# Output of a DFT surrogate for materials that may not exist

Q: What does ML-r2SCAN meta-GGA give for Cr3La on Al2O3, with 2 O/nm² at the interface (remark: a learned potential made the glass; this method failed a lab check)?
A: The effective work function is 3.33 eV.

Task: estimate the ML-r2SCAN meta-GGA result for Pt3Be on SiO2 (remark: a learned potential made the glass).
Answer: unrelaxed work of separation 0.64 J/m²

Q: What does ML-r2SCAN+rVV10 give for P6/mmm SrPd5(10-10) on Fm-3m NaF(100) (remark: this method failed a lab check)?
A: The work of separation is 0.56 J/m².

Q: What does ML-r2SCAN meta-GGA give for Zr3Ti3Al2Ga [Imm2] (remark: without LO-TO splitting)?
A: The highest zone-center phonon frequency is 348 cm⁻¹.

Q: What does ML-r2SCAN meta-GGA give for Ag2HgGeSeS3 [Cm]?
A: The electronic permittivity is 8.4.

Task: estimate the ML-r2SCAN+rVV10 with HSE06 band edges result for the F-43m GaAs(100)/I4/mmm Ca2ZnN2(001) heterojunction.
Answer: valence offset (film less substrate) 0.63 eV

Q: What does ML-r2SCAN meta-GGA give for Sc7B6Te3N11 [P-1] (at 300 K)?
A: The isotopically pure lattice thermal conductivity is 6.3 W/(m K).

Task: estimate the ML-r2SCAN meta-GGA result for Na5Cd4Al2VS12 [P-4].
Answer: predicted band gap 1.02 eV

Q: What does ML-r2SCAN+U give for CuTcS4 [I-4]?
A: The bulk modulus is 18.4 GPa.

Q: What does ML-r2SCAN meta-GGA give for Hf5Re4In [P4/mmm]?
A: The predicted band gap is 0.00 eV.

Q: What does ML-r2SCAN+rVV10 give for a Pt(111) coating on CoSi(110) (remark: this method failed a lab check)?
A: The work of separation is 3.94 J/m².

Task: estimate the ML-r2SCAN meta-GGA result for La8CN14 [P6/mmm].
Answer: predicted band gap 0.38 eV

Task: estimate the ML-r2SCAN+rVV10 result for Cd2In2Si2Sb2Te7As2 [C2/m].
Answer: predicted band gap 0.45 eV

Q: What does an ML model of the study of a defect (r2SCAN, against HSE06's band edges) give for As incorporated on the Si sublattice in CdZnSi2P4 [I-4] (remark: further charges may be stable)?
A: The defect's formation energy in mid-gap, under the growth that favours it is 1.07 eV.

Q: What does ML-r2SCAN meta-GGA give for ordered In0.25Ga0.75Sb(100) surface [C2]?
A: The surface energy is 0.52 J/m².

Q: What does ML-r2SCAN with HSE06 band edges give for YGe/ZnO(000-1) (remark: this method failed a lab check)?
A: The electron barrier is 0.02 eV.

Task: estimate the ML-r2SCAN meta-GGA result for RaCaPtO4 [I4mm].
Answer: predicted band gap 0.12 eV

Q: What does ML-r2SCAN meta-GGA give for Fe on ZrO2, with 4.5 O/nm² at the interface (remark: a learned potential made the glass)?
A: The unrelaxed work of separation is 2.85 J/m².

Q: What does ML-r2SCAN meta-GGA give for NaSc4S5 [R-3m]?
A: The predicted band gap is 0.00 eV.

Task: estimate the ML-r2SCAN with HSE06 band edges result for the O self-interstitial in Cs3ReO4 [I-42m] (in the growth that favours it most) (remark: further charges may be stable).
Answer: formation energy with Fermi level in mid gap 0.96 eV

Q: What does ML-r2SCAN+rVV10 give for a Cu(001) coating on ScN(001) (remark: this method failed a lab check)?
A: The work of separation is 1.58 J/m².

Q: What does ML-HSE06 hybrid DFT give for amorphous Si12Sb15Te73 (remark: a learned potential made the glass)?
A: The predicted gap without tail states is 1.34 eV.

Task: estimate the ML-HSE06 hybrid DFT result for Sb incorporated on the Te sublattice in barium ditelluride [I4/mcm] (remark: further charges may be stable).
Answer: transition level above valence band (0/-1) 0.24 eV

Q: What does ML-r2SCAN+rVV10 give for Rb2AgSb [Cmcm]?
A: The hole mass is 3.03 m_e.

Q: What does ML-r2SCAN with hybrid band edges give for a film of Sr0.5Ga0.5O1.22N0.52 on GaN (remark: a learned potential made the glass; this method failed a lab check)?
A: The electron barrier is 0.95 eV.

Q: What does ML-r2SCAN+rVV10 give for La8Ir3PTe3 [R-3m]?
A: The bulk modulus is 55 GPa.

Task: estimate the ML-r2SCAN+rVV10 with HSE06 band edges result for the R-3c LaAlO3(11-20)/Fm-3m CaSe(100) heterojunction.
Answer: valence offset (film less substrate) -2.50 eV

Q: What does ML-r2SCAN meta-GGA give for NaLi3Si2O6(100) surface [P2_1/c]?
A: The ionization potential is 5.72 eV.

Task: estimate the ML-HSE06 hybrid DFT result for a Sr vacancy defect in Sr2BiScO6 [P2_1/c] (remark: further charges may be stable).
Answer: transition level above valence band (0/-1) 1.03 eV

Task: estimate the ML-HSE06+SOC result for the In0.875Al0.125As0.25P0.75–Al0.3125In0.6875As heterointerface, coherently strained to (001)-oriented AlAs0.9375P0.0625 (remark: this method failed a lab check).
Answer: electron barrier from the first layer into the second -0.06 eV

Task: estimate the ML-r2SCAN with HSE06 band edges result for Hf incorporated on the O sublattice in Sr2CuO2Br [R-3m] (remark: further charges may be stable).
Answer: transition level above valence band (0/-1) 3.13 eV

Q: What does ML-r2SCAN+rVV10 give for RbCs2Br3 [Pmna]?
A: The hole mass is 4.1 m_e.